ML estimates for materials that may not exist.

crystal & theory & remark & electron barrier [eV] \\
\hline
Fm-3m Al(111) on I4/mcm Ba3SiO5(001) & ML-r2SCAN+rVV10 with HSE06 band edges & this method failed a lab check & 2.47 \\
cubic Ir (100)/monoclinic AlNbO$_4$ (110) stack & ML-r2SCAN+rVV10 with HSE06 band edges & this method failed a lab check & 1.68 \\
face-centered cubic Ag (110)/cubic RbCl (100) stack & ML-r2SCAN+rVV10 with HSE06 band edges & this method failed a lab check & 2.20 \\
hexagonal Hf (0001)/anti-K2NiF4-type Ca$_4$P$_2$O (001) stack, fit 2 & ML-r2SCAN+rVV10 with HSE06 band edges & this method failed a lab check & -0.02 \\